Predictions of a model fitted to DFT for real and hypothetical materials (not first-principles results)

ML-r2SCAN run on InYMo2N6 (C2/c) finished: ΔEf = -0.6 eV per atom
ML-r2SCAN run on K3Pt10Se9Si5 (P3) finished: ΔEf = -0.7 eV per atom
ML-r2SCAN run on MgZrCuAg (F-43m) finished: ΔEf = -0.1 eV per atom
ML-r2SCAN run on AgPPd4SiSr (P1) finished: ΔEf = -0.7 eV per atom
ML-r2SCAN run on Cu4P4SbY3 (P-6m2) finished: ΔEf = -1.0 eV per atom
ML-r2SCAN run on AuHfNb6 (P4/mmm) finished: ΔEf = 0.0 eV per atom
ML-r2SCAN run on Ni3Pt4Zn (I4/mmm) finished: ΔEf = -0.2 eV per atom
ML-r2SCAN+rVV10 run on Bi4GaGe2Li (P2_1/m) finished: ΔEf = 0.0 eV per atom
ML-r2SCAN run on AgAs3Au2Ir3 (Pnma) finished: ΔEf = -0.1 eV per atom
ML-r2SCAN+rVV10 run on Cu2SeTe2 (C2/m) finished: ΔEf = 0.0 eV per atom
ML-HSEsol run on AlGaSb2 (R3m) finished: ΔEf = -0.2 eV per atom
ML-r2SCAN run on In8Pb2Sn (I4/mmm) finished: ΔEf = 0.1 eV per atom
ML-r2SCAN run on Co15GaB16 (Cm) finished: ΔEf = -0.2 eV per atom
ML-r2SCAN run on Hf4ScGa10Fe (P4mm) finished: ΔEf = -0.5 eV per atom
ML-r2SCAN run on Be8Co8K3NaZn4 (P4mm) finished: ΔEf = 0.0 eV per atom
ML-r2SCAN+rVV10 run on Ba2SnTe4 (P-3c1) finished: ΔEf = -1.2 eV per atom